| crystal | method | remark | result |
|---|---|---|---|
| Li3N (10-10) [P6/mmm]/WSe2 (0001) [P63/mmc] heterointerface | ML-r²SCAN+rVV10 with HSE06 band edges | - | VBO (Li3N relative to WSe2) 0.67 eV |
| P-3m1 CaO2H2(0001) on F-43m GaAs(111)B | ML-r²SCAN+rVV10 with HSE06 band edges | - | VBO (CaO2H2 relative to GaAs) -3.85 eV |
| BaZrO3 (100) [Pm-3m]/Ca2Ta2O7 (100) [Fd-3m] heterointerface | ML-r²SCAN+rVV10 with HSE06 band edges | - | VBO (BaZrO3 relative to Ca2Ta2O7) -1.15 eV |
| InAs (110) [F-43m]/BaS (100) [Fm-3m] heterointerface | ML-r²SCAN+rVV10 with HSE06 band edges | - | VBO (InAs relative to BaS) 1.31 eV |
| P4/nmm Ba2OTe(001) on R-3m RbHoSe2(10-14) | ML-r²SCAN+rVV10 with HSE06 band edges | 4f levels left out | VBO (Ba2OTe relative to RbHoSe2) 0.19 eV |
| F-43m AlP(100) on P-4m2 AlGaAs2(001) [zincblende (100)] | ML-r²SCAN+rVV10 with HSE06 band edges | - | VBO (AlP relative to AlGaAs2) -0.70 eV |
| YF3 (010) [Pnma]/Rb2CaH4 (001) [I4/mmm] heterointerface | ML-r²SCAN+rVV10 with HSE06 band edges | - | VBO (YF3 relative to Rb2CaH4) -5.10 eV |
| C2/m MnPS3(001) on Fm-3m Mg2Sn(110) | ML-r²SCAN+rVV10 with HSE06 band edges | - | VBO (MnPS3 relative to Mg2Sn) -2.43 eV |
| CaO2H2 (0001) [P-3m1]/CuInSe2 (101) [I-42d] heterointerface | ML-r²SCAN+rVV10 with HSE06 band edges | - | VBO (CaO2H2 relative to CuInSe2) -0.77 eV |
| Pm-3m KMgF3(100) on F-43m InP(111)B | ML-r²SCAN+rVV10 with HSE06 band edges | - | VBO (KMgF3 relative to InP) -4.46 eV |
| P63mc CdSe(11-20) on I-42d AgInTe2(110) | ML-r²SCAN+rVV10 with HSE06 band edges | - | VBO (CdSe relative to AgInTe2) -0.80 eV |
| BaPdS2 (110) [Cmcm]/NiBr2 (0001) [R-3m] heterointerface | ML-r²SCAN+rVV10 with HSE06 band edges | - | VBO (BaPdS2 relative to NiBr2) 1.70 eV |
| Ge3N4 (10-10) [P31c]/Ba2SnO4 (001) [I4/mmm] heterointerface | ML-r²SCAN+rVV10 with HSE06 band edges | - | VBO (Ge3N4 relative to Ba2SnO4) 0.89 eV |
| LuPO4 (110) [I41/amd]/GaP (110) [F-43m] heterointerface | ML-r²SCAN+rVV10 with HSE06 band edges | - | VBO (LuPO4 relative to GaP) -3.75 eV |
| AlAs (110) [F-43m]/AlSb (110) [F-43m] heterointerface | ML-r²SCAN+rVV10 with HSE06 band edges | - | VBO (AlAs relative to AlSb) -0.63 eV |
| R-3m GaGeTe(0001) on Fd-3m Si(100) | ML-r²SCAN+rVV10 with HSE06 band edges | - | VBO (GaGeTe relative to Si) 0.27 eV |
| Se (10-10) [P3121]/Cs2HgO2 (101) [I4/mmm] heterointerface | ML-r²SCAN+rVV10 with HSE06 band edges | - | VBO (Se relative to Cs2HgO2) -0.20 eV |
| F-43m CuCl(110) on I-43d Bi4Si3O12(110) | ML-r²SCAN+rVV10 with HSE06 band edges | - | VBO (CuCl relative to Bi4Si3O12) 2.09 eV |
| R3m GeTe(11-20) on P-4m2 Ga2AsP(001) [zincblende (100)] | ML-r²SCAN+rVV10 with HSE06 band edges | - | VBO (GeTe relative to Ga2AsP) 0.46 eV |
| Cmcm TlI(010) on Pm-3m BaZrO3(100) | ML-r²SCAN+rVV10 with HSE06 band edges | - | VBO (TlI relative to BaZrO3) 1.57 eV |
| CuInS2 (110) [I-42d]/Bi2GeO5 (100) [Cmc21] heterointerface | ML-r²SCAN+rVV10 with HSE06 band edges | - | VBO (CuInS2 relative to Bi2GeO5) 2.33 eV |
| AlP (111)A [F-43m]/ZrSe2 (0001) [P-3m1] heterointerface | ML-r²SCAN+rVV10 with HSE06 band edges | - | VBO (AlP relative to ZrSe2) -0.04 eV |
| CdZnTe2 (100) [P-4m2] [zincblende (110)]/Cu2CdSiS4 (010) [Pmn21] heterointerface | ML-r²SCAN+rVV10 with HSE06 band edges | - | VBO (CdZnTe2 relative to Cu2CdSiS4) 0.47 eV |
| MgSe2 (100) [Pa-3]/Cu3AsS4 (010) [Pmn21] heterointerface | ML-r²SCAN+rVV10 with HSE06 band edges | - | VBO (MgSe2 relative to Cu3AsS4) -0.39 eV |
| BaTiO3 (11-20) [R3m]/Cs2P3 (100) [Fmmm] heterointerface | ML-r²SCAN+rVV10 with HSE06 band edges | - | VBO (BaTiO3 relative to Cs2P3) -3.10 eV |
| InSe (0001) [P63/mmc]/Sr3P2O8 (0001) [R-3m] heterointerface | ML-r²SCAN+rVV10 with HSE06 band edges | - | VBO (InSe relative to Sr3P2O8) 0.09 eV |
| ZnSiN2 (010) [Pna21]/Cu2CdSiTe4 (001) [I-42m] heterointerface | ML-r²SCAN+rVV10 with HSE06 band edges | - | VBO (ZnSiN2 relative to Cu2CdSiTe4) -1.74 eV |
| Ca3VN3 (100) [Cmcm]/ZnO (11-20) [P63mc] heterointerface, lattice match 4 | ML-r²SCAN+rVV10 with HSE06 band edges | - | VBO (Ca3VN3 relative to ZnO) 2.01 eV |
| KI (100) [Fm-3m]/InP (110) [F-43m] heterointerface | ML-r²SCAN+rVV10 with HSE06 band edges | - | VBO (KI relative to InP) -1.33 eV |
| Ba3MgNb2O9 (11-20) [P-3m1]/Ca3V2O8 (100) [C2/m] heterointerface | ML-r²SCAN+rVV10 with HSE06 band edges | - | VBO (Ba3MgNb2O9 relative to Ca3V2O8) 0.43 eV |
| InP (100) [F-43m]/C (111) [Fd-3m] heterointerface | ML-r²SCAN+rVV10 with HSE06 band edges | - | VBO (InP relative to C) 0.61 eV |
| PbBr2 (001) [Pnma]/Ac2O3 (0001) [P-3m1] heterointerface | ML-r²SCAN+rVV10 with HSE06 band edges | - | VBO (PbBr2 relative to Ac2O3) -0.46 eV |